{"formula": "ScCu2Sb2", "sg": "P4/nmm", "case": "(112) surface", "xc": "ML-r2SCAN+rVV10", "work function [eV]": 4.43}
{"formula": "C15H20N2O", "sg": "Cc, no. 9", "xc": "ML-r2SCAN+rVV10", "mean electron effective mass [electron masses]": 6.1}
{"formula": "CdPo4Ge3Te6", "sg": "P-42m, no. 111", "xc": "ML-DFT-r2SCAN", "formation energy [eV per atom]": -0.06}
{"formula": "SrSnTeO6", "sg": "P312", "case": "Sb on Te's site", "xc": "ML-DFT-HSE06", "remark": "further charges may be stable", "transition level above valence band (0/-1) [eV]": 1.18}
{"formula": "SiGe (110) covered by Ni3Sn4", "xc": "ML-DFT-r2SCAN", "interface energy [J/m²]": 0.75}
{"formula": "Tb2Ni2Ga(211) surface", "sg": "P4/mbm, no. 127", "xc": "an ML model of the study of adsorption in HSE06+D4 (starting from r2SCAN+rVV10's structures)", "adsorption energy of CO by HSE06+D4 [eV]": -2.13}
{"formula": "β-(Al0.625Ga0.375)2O3/β-(Al0.75In0.25)2O3 heterojunction on β-Al0.5Ga1.5O3(010)", "xc": "an ML model of a dielectric-dependent hybrid+SOC", "remark": "this method failed a lab check", "electron barrier from the first layer into the second [eV]": -0.58}
{"formula": "Pt3Sn (111) in contact with Ti-terminated Ti2SnC (0001) (211 MAX structure)", "xc": "ML-r2SCAN+rVV10", "remark": "this method failed a lab check", "work of separation [J/m²]": 5.06}
{"formula": "NiSi2 (111)/single-layer GeSe", "xc": "ML-r2SCAN+rVV10 with HSE06 band edges", "remark": "this method failed a lab check", "electron barrier [eV]": 1.02}
{"formula": "Ba5V3O12F", "sg": "P-42m, no. 111", "xc": "ML-r2SCAN+rVV10", "bulk modulus [GPa]": 68}
{"formula": "CrPo9N2O3", "sg": "R-3, no. 148", "xc": "ML-DFT-r2SCAN", "resistivity at 300 K [μΩ cm]": 95}
{"formula": "amorphous Si43Sr42Sc15 oxide", "xc": "ML-DFT-r2SCAN", "remark": "a learned potential made the glass", "formation energy [eV/atom]": -3.25}
{"formula": "amorphous As55Sb9Sn11Te25", "xc": "ML-r2SCAN+rVV10", "remark": "a learned potential made the glass", "formation energy [eV/atom]": 0.07}
{"formula": "Ba2As2TeO9", "sg": "P-1", "case": "O vacancy", "xc": "ML-DD-RSH-CAM", "remark": "further charges may be stable", "transition level above valence band (+1/0) [eV]": 3.19}
{"formula": "amorphous Sr77Si13Co10 oxide", "xc": "ML-r2SCAN+rVV10", "remark": "a learned potential made the glass", "formation energy [eV/atom]": -3.00}
{"formula": "amorphous La86Si14 oxide", "xc": "ML-r2SCAN+rVV10", "remark": "a learned potential made the glass", "density [g/cm³]": 5.90}
{"formula": "β-AlIn0.25Ga0.75O3/β-In0.25Ga1.75O3 on β-AlGaO3(010)", "xc": "an ML model of a dielectric-dependent hybrid+SOC", "remark": "this method failed a lab check", "electron barrier from the first layer into the second [eV]": -0.90}
{"formula": "Nd3N2Se(0001) surface", "sg": "P63/mmc, no. 194", "xc": "ML-DFT-r2SCAN", "work function [eV]": 4.44}
{"formula": "Ru5ZnSi4(001) surface", "sg": "P4/mmm, no. 123", "xc": "ML-RPBE", "adsorption energy of N by RPBE [eV]": -0.02}
{"formula": "Zn5GeOs", "sg": "C2/m", "case": "(40-1) surface", "xc": "ML-RPBE", "adsorption energy of H by RPBE [eV]": -0.36}
{"formula": "Ac2NiMnO6", "sg": "R-3, no. 148", "xc": "ML-r2SCAN+U and HSE06", "electronic permittivity": 5.75}
{"formula": "SiO2–TiO2–Al2O3 glass (65.2 mol% SiO2, 24.3 mol% TiO2, 10.5 mol% Al2O3)", "xc": "ML-DFT-r2SCAN", "remark": "a learned potential made the glass", "static dielectric constant": 6.14}
{"formula": "CaBi2Se4", "sg": "R-3m", "case": "Se on Ca's site", "xc": "ML-DFT-HSE06", "remark": "further charges may be stable", "transition level above valence band (0/-1) [eV]": 0.87}
{"formula": "PrSn3", "sg": "Pm-3m, no. 221", "xc": "ML-DFT-r2SCAN", "remark": "without LO-TO splitting", "highest zone-center phonon frequency [cm⁻¹]": 135}